Surrogate-model predictions

Crystal	Functional	W_sep [J m-2]
CdTe(110) (F-43m) deposited on Ca3SnO(110) (Pm-3m)	estimated r²SCAN+rVV10	1.4
Im-3m K(100) on Ibam Ti6Ge5(010)	estimated r²SCAN+rVV10	1